Calculated results with some random noise added

monoclinic HfO2, nearest-neighbour pair of one Cu atom in an interstitial position and Sc substituting for Hf by approximate HSE06 → +2/+1 thermodynamic level (from VBM) 0.64 eV